# Surrogate-model predictions for materials that may not exist (not calculations)

Formula & Symmetry & System & Theory & Remark & Result \\
\hline
GaRuNiHf & No. 6 & - & ML-r2SCAN & - & RMS Fermi velocity 4.17 ×10⁵ m/s \\
barium molybdate(VI) & No. 8 & - & ML-HSE06 & - & high-frequency polarizability α_∞ 10.3 Å³ per formula unit \\
Np₂BeCuO₈ & No. 65 & - & ML-r2SCAN & - & VB1–VB2 splitting in the spin channel of the VBM 0.078 eV \\
LaScSe2 & R3m & - & ML-r2SCAN & - & optical dielectric constant (real part, 633 nm) -2.6 \\
Ba2Nd2Rh4O11 & Pmmm & (011) surface, from the bulk band edges & ML-r2SCAN & 4f levels left out & E_vac − E_CBM 3.52 eV \\
Bi₄BaLi₂O₁₂ & No. 12 & - & ML-r2SCAN + SOC & - & conduction-band spin-splitting constant α 0.0000 eV Å \\
Mg₂ScLa & No. 123 & - & ML-r2SCAN & - & average acoustic velocity 2.77 km s⁻¹ \\
Ni₃V₄TiO₁₂ & No. 33 & - & ML-r2SCAN+U shifted to the HSE06 gap & - & direct-transition absorption onset at α = 10 × 10⁴ cm⁻¹ 2.13 eV \\
AgHgInTe3 & Cm & - & ML-HSE06 + SOC & - & electron density-of-states effective mass 0.048 mₑ \\
FeGa₄Sr₁₀Si₅ & No. 1 & - & ML-r2SCAN & - & interconnect figure of merit ρλ 83 ×10⁻¹⁶ Ω m² \\
WPt6In & P4/mmm & - & ML-r2SCAN & - & imaginary part of the interband dielectric function at 5 eV 7.60 \\
Ga₂Pd₈Hf & No. 12 & - & ML-r2SCAN & - & imaginary part of the interband dielectric function at 0.75 eV 49.2 \\